Rough figures, taken from calculations and perturbed at random

{"formula": "α-Al2O3", "case": "single Cl atom replacing O immediately neighbouring a single Cl atom replacing O", "xc": "approximate HSE06", "binding energy with the Fermi level at the valence band's top [eV]": -0.25}